Estimates only: a machine-learned model predicted what each named method would give, and no value below is a calculation or measurement. Some random noise has been added.

Within ML-predicted r2SCAN, the bulk-to-interface segregation energy for the N-on-Si substitution at the interface that Si(001) forms with amorphous In0.9P0.1O1.6 (remark: an idealized interface; a learned potential made the glass) comes to -2.24 eV.
Estimated pair binding energy for Sb at a site normally held by N and a single Pt atom replacing B on neighbouring sites in BN (F-43m) (remark: all defects neutral) (ML-predicted HSE06): 0.92 eV.
The ML-predicted HSE06 trapping energy (energy released when the neutral cluster binds one more neutral interstitial) for the N interstitial bound to a vacant site bordered by three As in substitutional positions in Si is 1.5 eV.
The table lists the ML-predicted HSE06 binding energy (drop in energy from two distant neutral defects to one neutral pair) for a complex of the W_Ga substitutional defect and the V_P defect at nearest-neighbour separation in zinc-blende GaP as about 0.7 eV.
When C on a host lattice site at the interface of Ti2Ga3 on Si(001) (remark: an idealized interface) is treated with ML-predicted r2SCAN, the best-site segregation energy is about -0.9 eV.
Checked the ML-predicted HSE06 pairwise binding energy for one Ca atom in place of a host Si atom and interstitial Ta in adjacent positions in the SiGe (F-43m) lattice (remark: all defects neutral) and got 1.8 eV.
ML-predicted r2SCAN+rVV10 work of separation after relaxation for Ag(001) on Nb2O5(111) (B-type pentoxide structure) with a sheet density of 6.0e14 C atoms per cm² where the two meet (remark: this method failed a lab check: a work of adhesion's change between two substrates): about 0.54 J/m2.
Going by ML-predicted HSE06, the defect-pair binding energy (all species neutral, positive for attraction) for one vanadium atom in an interstitial position with Re at a site normally held by Ge as its nearest neighbour in SiGe, ordered as zinc blende (the real alloy is random) should be 1.9 eV.
Within the ML-predicted HSE06 approximation, the binding energy (drop in energy from two distant neutral defects to one neutral pair) for a pair of adjacent defects in crystalline InGaZnO4, with Ga and Zn ordered in rows comprising the Pt interstitial and a single Bi atom replacing In takes the value 0.35 eV.
With ML-predicted r2SCAN+rVV10, the impurity-modified work of separation for the Ag(001)/Mo2C(111) (ζ-Fe2N structure) interface with an amount of Cl equivalent to 0.45 ML (remark: this method has passed no lab check, and failed one on pairs that react) is about 0.6 J/m2.
Based on ML-predicted r2SCAN, the relaxed work of adhesion for the interface between Ni(001) and SrF2(111) (fluorite structure) containing 7.0 Mg atoms per square nanometre (remark: not checked against measurements) is estimated at 0.8 J/m².
Note on the Sb-on-O substitution immediately neighbouring an interstitial Mo atom in Si2N2O: neutral-state binding energy with ML-predicted HSE06 is 4.1 eV.
Property: overall cluster binding energy (all species neutral, positive when more stable than the fully separated parts); system: a monovacancy with one Be and three Sn substituted in its first shell in silicon; ML-predicted HSE06 value: about 4.3 eV.
For the interstitial detachment energy (cost of moving the added interstitial far from the cluster, all species neutral) of silicon containing interstitial Hf attached to a cluster of three Be substituted next to a vacancy, ML-predicted HSE06 yields 2.77 eV.
Within the ML-predicted r2SCAN approximation, the segregation energy (dopant energy at the best interface site minus that inside the semiconductor) for a single Be atom replacing Si at the boundary between Si(110) and a film of AuSn (remark: an idealized interface) takes the value about -0.9 eV.
